Q: What does ML-r²SCAN+rVV10 give for a Pmc2_1 ScAlN2(010) [wurtzite (10-10)]/P6_3mc AlN(11-20) junction?
A: The shortest nearest-neighbor distance across the interface is 1.91 Å.

Q: What does ML-r²SCAN+rVV10 give for a Pnma Cr3C2(001)/Fm-3m GeTe(111) junction?
A: The interface dipole is 0.48 eV.

Q: What does ML-r²SCAN shifted to the HSE06 gap give for CaHg2H8 in I422?
A: The ideal PCE at 0.5 μm absorber thickness (direct transitions only) is 2.6 %.

Q: What does ML-r²SCAN shifted to the HSE06 gap give for Co2Si3RhSe2 in R-3?
A: The RI at 589 nm (polarization ⊥ c) is 4.82.

Q: What does ML-r2SCAN give for Ce3Ga2As2S2 in R-3m?
A: The modulus of elasticity is 107 GPa.

Task: estimate the ML-PBEsol result for NBe4 in Cmcm.
Answer: mean atomic volume 7.72 Å3/atom

Task: estimate the ML-r²SCAN+rVV10 result for P-3m1 HfS2(0001) on Pbcm CaNb2O4(010).
Answer: interface dipole 3.00 eV

Q: What does ML-r2SCAN give for BiMg2ZrO6 in R3?
A: The largest phonon DOS gap is 37 cm-1.

Task: estimate the ML-r2SCAN result for Ni3Au2In3 in P-62m.
Answer: unscreened plasma energy of the conduction electrons 4.99 eV

Q: What does ML-r²SCAN+rVV10 give for the Os(0001)–ZnGa2O4(001) interface (remark: this method failed a lab check)?
A: The Young's contact angle is 128 deg.

Task: estimate the ML-r2SCAN result for MgHf4AlN2 in P-6m2.
Answer: ε2^inter(0.5 eV) 38.3

Q: What does ML-r²SCAN+rVV10 give for La8AsGe3Te4 in R-3m?
A: The ε2^inter(1 eV) is 5.44.